# Machine-learning estimates for materials that may not exist

## lithium orthogermanate (Cmcm), C dopant on an O site, at the defect's most favorable μ limit
ML-r2SCAN with HSE06 band edges results
remark: further charges may be stable
defect formation energy E^f for a mid-gap Fermi level: 4.50 eV

## Pd2As on Ge(001)
ML-r2SCAN meta-GGA results
interfacial energy σ: 0.33 J/m2

## LiBSe2 (I-42d), vanadium dopant on a Li site
ML-r2SCAN+rVV10 with HSE06 band edges results
remark: further charges may be stable
charge-state transition level (0/-) referenced to the VBM: 2.74 eV

## crystalline Mo3Cr in contact with a-HfO2, interfacial oxygen 4.5 nm⁻²
ML-r2SCAN meta-GGA results
remark: a learned potential made the glass
ideal work of separation with unrelaxed surfaces: 2.65 J/m2

## Li5Ga2C12 (P-3m1), (0001) face
ML-r2SCAN+rVV10 results
surface energy: 0.20 J/m2

## Ag (110)/1L PtSe2 contact
ML-r2SCAN+rVV10 results
work of separation without relaxation: 0.93 J/m2

## YSc2HfP4 (P2/m), (11-3) face
ML-r2SCAN meta-GGA results
E_vac − EF: 3.67 eV

## manganese niobate (P21/c), (11-1) face, from the bulk band edges
ML-r2SCAN meta-GGA results
valence band maximum below the vacuum level: 6.49 eV

## crystalline Nb3Ta in contact with a-HfSiO4
ML-r2SCAN meta-GGA results
remark: a learned potential made the glass
ideal work of separation with unrelaxed surfaces: 2.30 J/m2

## ordered Mg0.8Zn0.2Se (R3m), Li dopant on a Zn site
an ML model of the study of a defect (r2SCAN+rVV10, against HSE06's band edges, with one trapped carrier's self-interaction removed) results
remark: further charges may be stable
energy of formation of the defect with the Fermi energy at the gap centre, in the growth limit that favours it: 0.14 eV

## a-Te24.6Bi7Al3.5O64.9
ML-r2SCAN meta-GGA results
remark: a learned potential made the glass
static dielectric constant ε0: 20.7

## BaSnP2 (I-42d), Sn on P's site
ML-DD-RSH-CAM results
remark: further charges may be stable
charge-state transition level (0/-) referenced to the VBM: 0.84 eV

## HfGe2F8 (C2/m)
ML-r2SCAN and r2SCAN+rVV10 results
static εr: 10.8

## beta-tungsten, Sn in dilute solid solution
ML-r2SCAN meta-GGA results
solution enthalpy referenced to the pure solute element: 1.64 eV

## Ta-doped Al at 800 K
ML-r2SCAN meta-GGA results
ΔG_seg (bulk → GB): -0.31 eV

## CuCoGeS4 (I-4)
ML-r2SCAN meta-GGA results
average LTC at 300 K excluding isotope scattering, from r2SCAN Boltzmann transport calculations: 12.5 W/mK